Estimated by a model fitted to DFT

{"compound": "Fm-3m Al(111) on P21/c Ba2TiO4(001)", "method": "estimated r²SCAN+rVV10", "remark": "this method failed a lab check: work of separation", "work of separation [J/m²]": 0.82}
{"compound": "Fm-3m LiCl(100) on R-3c Ga2O3(01-12)", "method": "estimated r²SCAN+rVV10", "work of separation [J/m²]": 1.21}
{"compound": "C2/m Ga2O3(100) on Imma Zn2SnO4(001) [spinel (100)]", "method": "estimated r²SCAN+rVV10", "work of separation [J/m²]": 2.25}
{"compound": "Aem2 Ta3S2(010) on R-3c Cr2O3(01-12)", "method": "estimated r²SCAN+rVV10", "remark": "this method failed a lab check: work of separation", "work of separation [J/m²]": 0.52}
{"compound": "Cmcm Fe3Al2Si4(001) on Pmn21 WTe2(001)", "method": "estimated r²SCAN+rVV10", "work of separation [J/m²]": 1.43}
{"compound": "tetragonal CuGaS2(101)/cubic AlP(110) interface", "method": "estimated r²SCAN+rVV10", "work of separation [J/m²]": 0.9}
{"compound": "Al(111)/Zr-terminated Zr2SnC(0001)", "method": "estimated r²SCAN+rVV10", "remark": "this method has passed no lab check, and failed one on pairs that react", "work of separation [J/m²]": 3.58}
{"compound": "face-centered cubic Pt(100)/hexagonal Pm(0001) interface", "method": "estimated r²SCAN+rVV10", "work of separation [J/m²]": 5.03}
{"compound": "orthorhombic Hf3AlN(010)/orthorhombic ZnCl2(010) interface", "method": "estimated r²SCAN+rVV10", "remark": "this method failed a lab check: work of separation", "work of separation [J/m²]": 2.08}
{"compound": "rhombohedral BaTiF6(11-20)/cubic SrS(100) interface", "method": "estimated r²SCAN+rVV10", "work of separation [J/m²]": 0.4}
{"compound": "cubic ScSb(100)/cubic ZrMo2(100) interface", "method": "estimated r²SCAN+rVV10", "work of separation [J/m²]": 2.34}
{"compound": "monoclinic Pt3Si(11-1)/α-Ti3AlC2(0001) interface", "method": "estimated r²SCAN+rVV10", "work of separation [J/m²]": 5.1}